Predictions of a model fitted to DFT for real and hypothetical materials (not calculations)

With ML-r2SCAN meta-GGA, we obtain for VGd2PO8 (space group P1) an ionic permittivity of 9. With ML-r2SCAN+rVV10 and HSE06, we obtain for ZrZnK2Se4 (space group P1) an ionic permittivity of 5. With ML-r2SCAN+U and HSE06, we obtain for MoNbTiO6 (space group Cmc21) an ionic permittivity of 43. With ML-r2SCAN+U and HSE06, we obtain for WO(TaO4) (space group Pna21) an ionic permittivity of 30. Calculations on CdNdSbP6O16 (space group P4/nmm) with ML-r2SCAN meta-GGA yield an ionic permittivity of 7. With ML-r2SCAN and r2SCAN+rVV10, we obtain for CuAsS3 (space group R-3) an ionic permittivity of 3.1. With ML-r2SCAN and PBEsol+U, we obtain for Cr4AlLiSe8 (space group F-43m) an ionic permittivity of 2.1. Calculations on TaFeZn2O6 (space group R3) with ML-r2SCAN+U and HSE06 yield an ionic permittivity of 26. Calculations on Cu6SbVS8 (space group P-4m2) with ML-r2SCAN meta-GGA yield an ionic permittivity of 0.8. With ML-r2SCAN meta-GGA, we obtain for ZnCu2GeTe4 (space group Pmn21) an ionic permittivity of 1.7. Calculations on VFeCa2O6 (space group C2/c) with ML-r2SCAN+U and HSE06 yield an ionic permittivity of 62. Calculations on HfCdGeO5 (space group C2/c) with ML-r2SCAN meta-GGA yield an ionic permittivity of 19. Calculations on GaCdCuTe3 (space group Cm) with ML-r2SCAN meta-GGA yield an ionic permittivity of 2.5. With ML-r2SCAN and r2SCAN+rVV10, we obtain for GaScSr2Te5 (space group Cmc21) an ionic permittivity of 8. With ML-r2SCAN meta-GGA, we obtain for Mg2ZrO4 (space group C2/m) an ionic permittivity of 11. With ML-r2SCAN+U and HSE06, we obtain for Nb2MnBaO7 (space group P-1) an ionic permittivity of 20. With ML-PBEsol+U, we obtain for VCsF3 (space group P63/mmc) an ionic permittivity of 3.6. With ML-r2SCAN meta-GGA, we obtain for PaBiNa2O6 (space group R3) an ionic permittivity of 14. Calculations on CdYCsS3 (space group Cmcm) with ML-r2SCAN meta-GGA yield an ionic permittivity of 6. Calculations on BeMgSe2 (space group Pmn21) with ML-r2SCAN and r2SCAN+rVV10 yield an ionic permittivity of 2.5. With ML-r2SCAN meta-GGA, we obtain for ScLa2K2Si4O12F3 (space group I4/m) an ionic permittivity of 7. With ML-r2SCAN meta-GGA, we obtain for Cr2K2O7 (space group C2/c) an ionic permittivity of 3.3. Calculations on Ga2Zn4V3Be2O16 (space group Fdd2) with ML-r2SCAN+U and HSE06 yield an ionic permittivity of 8. Calculations on GaAgSe2 (space group I-42d) with ML-r2SCAN meta-GGA yield an ionic permittivity of 2.8. With ML-r2SCAN meta-GGA, we obtain for AcSbS3 (space group P21/c) an ionic permittivity of 10. With ML-r2SCAN and r2SCAN+rVV10, we obtain for ZnLi2SeS (space group P3m1) an ionic permittivity of 4.1. With ML-r2SCAN+U and HSE06, we obtain for Mo2MgO5 (space group Cmcm) an ionic permittivity of 8. With ML-r2SCAN+U+rVV10 and HSE06, we obtain for RbLaF4 (space group R-3m) an ionic permittivity of 6. With ML-r2SCAN meta-GGA, we obtain for Pb2PO4I (space group P21/c) an ionic permittivity of 16. With ML-r2SCAN meta-GGA, we obtain for Sn2Cs2O3 (space group I213) an ionic permittivity of 4.4. Calculations on Mo2Rb3Cl9 (space group P63/mmc) with ML-r2SCAN+U and HSE06 yield an ionic permittivity of 3.0. Calculations on Mn3SiGe2O9 (space group P42/nmc) with ML-r2SCAN+U and HSE06 yield an ionic permittivity of 9.